Neural-network predictions for real and hypothetical materials:

| compound | space group | system | method | remark | result |
|---|---|---|---|---|---|
| O1 Sr1(110) | Fm-3m | from the bulk band edges | ML-hybrid DFT (HSE06) | - | ionization potential (IP) 4.62 eV |
| In1 Mg5 Mn1 N3 | F222 | - | ML-r²SCAN+rVV10 | - | plasma frequency ω_p 2.24 eV |
| orthorhombic Si2N2O(110)/cubic ZnSe(100) heterointerface | - | - | ML-r²SCAN+rVV10 with HSE06 band edges | - | valence band lineup (Si2N2O measured from ZnSe) -1.15 eV |
| Bi2NiO5 | P21/c | - | ML-r²SCAN+U | - | effective mass of electrons 1.73 m_0 |
| Tl2SBr2Cl4 | I4/m | - | ML-hybrid DFT (HSE06) | - | estimated band gap E_g 2.66 eV |
| FrRbPoPtS | P21/c | - | ML-r²SCAN+rVV10 | without LO-TO splitting | ω_max(Γ) 375 cm-1 |
| Ge2 Mo1 Sr1(150) | Cmcm | - | ML-DFT (r2SCAN) | - | work function φ 3.50 eV |
| Ag2 Cl1 Co1 N1 O6 | C2/c | - | ML-r²SCAN+U+rVV10 | - | shear elastic modulus 12.9 GPa |
| BaLa2Se4 | Pnma | (111) surface | ML-DFT (r2SCAN) | - | surface energy σ 0.59 J m-2 |
| amorphous Au76W24 oxide | - | - | ML-r²SCAN+rVV10 | a learned potential made the glass | formation energy -1.19 eV per atom |
| Al3 Ge1 S2 | Immm | - | ML-DFT (r2SCAN) | - | electrical resistivity at 300 K 22.3 uOhm cm |
| NaIn3Cl4 | R3m | - | ML-r²SCAN+rVV10 | - | effective mass of holes 0.71 m_0 |
| tetragonal Nb4O5(100) on cubic SnF3(100) | - | - | ML-r²SCAN+rVV10 | this method failed a lab check | interface separation energy 2.20 J m-2 |
| Ba2CaPt4Bi4 | C2/m | - | ML-DFT (r2SCAN) | without LO-TO splitting | ω_max(Γ) 174 cm-1 |
| Ba1 Bi2 F3 P1 Te2 Zn1 | P-1 | - | ML-DFT (r2SCAN) | - | static ε_r 33.6 |
| amorphous SiO2/HfO2 with an oxide layer of Gd, at 10.9×10¹⁴ cations/cm² | - | - | ML-DFT (r2SCAN) | a learned potential made the glass; this method failed a lab check; the HfO2 is largely crystalline | change in threshold voltage -0.446 V |
| SrCrCu3SnF12 | P-4m2 | - | ML-r²SCAN+U | - | formation energy per atom -2.50 eV per atom |
| Ag2 Bi1 Rb1 S3 | P21/c | - | ML-DFT (r2SCAN) | - | estimated band gap E_g 1.30 eV |
| a-Se48Sb26As26 | - | - | ML-r²SCAN+D3 | a learned potential made the glass | formation energy -0.07 eV per atom |
| Mo3 Te1 V2 | Cmmm | - | ML-DFT (r2SCAN) | - | plasma frequency ω_p 4.37 eV |
| Ge12 Ir2 Os1 Ta6 | Pm | - | ML-DFT (r2SCAN) | - | unscreened plasma frequency ω_p from the r²SCAN functional 2.33 eV |
| Se1 Te2 Zn3 | Cc | point defect Ni_Zn | ML-r²SCAN+rVV10 with HSE06 band edges | further charges may be stable | trap level E_t − E_v (0/+1) 0.04 eV |
| BaZrO3/SrZr0.75Ti0.25O3 on PrScO3(001) | - | - | an ML model of a dielectric-dependent hybrid + SOC | this method failed a lab check | conduction band lineup (SrZr0.75Ti0.25O3 measured from BaZrO3) -0.41 eV |
| NiAl(110) on B-ended Ta2B(001) (CuAl2 structure) | - | - | ML-r²SCAN+rVV10 | this method failed a lab check | work of interfacial separation per unit area 3.81 J m-2 |